Estimates from a network trained on simulations (not calculations):

We ran ML-r²SCAN+rVV10 on Ge14IrNb7Te38V14 (I-43d) and found that its shear elastic modulus is 36 GPa.
When Bi2Cs3Cu3S6 (P2/c) is calculated with ML-r²SCAN+rVV10, the shear elastic modulus is 12 GPa.